Surrogate-model predictions

Calculations on the hexagonal MoP(10-10)/pyrochlore Gd2Ti2O7(100) interface with surrogate r²SCAN+rVV10 (remark: this method failed a lab check: work of separation) yield a work of separation per unit area of 1.32 J/m².

Calculations on P6322 Ni3N(0001) on P4/mmm FePt(101) with surrogate r²SCAN+rVV10 yield a work of separation per unit area of 4.45 J/m².

Calculations on the tetragonal TmOI(001)/tetragonal WO3(001) interface with surrogate r²SCAN+rVV10 yield a work of separation per unit area of 0.2 J/m².

Calculations on the cubic LaB6(111)/cubic GaAs(110) interface with surrogate r²SCAN+rVV10 (remark: this method failed a lab check: work of separation) yield a work of separation per unit area of 0.85 J/m².

With surrogate r²SCAN+rVV10, we obtain for the B1 LiF(100)/orthorhombic LaLuO3(100) interface a work of separation per unit area of 0.67 J/m².

With surrogate r²SCAN+rVV10, we obtain for the hexagonal Pm(0001)/AlB2-type ThNi2(10-10) interface a work of separation per unit area of 3.42 J/m².

Calculations on P-3m1 TiSe2(0001) on Cmcm TaB(010) with surrogate r²SCAN+rVV10 yield a work of separation per unit area of 2.52 J/m².

Calculations on Fd-3m LiZn(111) on Fm-3m NbN(100) with surrogate r²SCAN+rVV10 yield a work of separation per unit area of 1.43 J/m².

With surrogate r²SCAN+rVV10, we obtain for the tetragonal NbAs(001)/orthorhombic ZrGe2(010) interface a work of separation per unit area of 4.4 J/m².

Calculations on Pm-3m PrHg(111) on P6/mmm CoSn(20-21) with surrogate r²SCAN+rVV10 yield a work of separation per unit area of 2.38 J/m².

Calculations on the tetragonal MoSi2(110)/trigonal Pr2O3(0001) interface with surrogate r²SCAN+rVV10 (remark: this method failed a lab check: work of separation) yield a work of separation per unit area of 1.33 J/m².

Calculations on the cubic SrHg(110)/D8m W5Si3(110) interface with surrogate r²SCAN+rVV10 yield a work of separation per unit area of 2.06 J/m².

With surrogate r²SCAN+rVV10, we obtain for the cubic TiPtSn(110)/cubic Cs2GeF6(111) interface a work of separation per unit area of 0.46 J/m².

With surrogate r²SCAN+rVV10, we obtain for the cubic LaCd(100)/orthorhombic HfSi(001) interface a work of separation per unit area of 2.24 J/m².

Calculations on the tetragonal MoO2(101)/face-centered cubic Al(100) interface with surrogate r²SCAN+rVV10 yield a work of separation per unit area of 2.3 J/m².

Calculations on the orthorhombic BiTi8O7(010)/fcc Cu(100) interface with surrogate r²SCAN+rVV10 yield a work of separation per unit area of 2.24 J/m².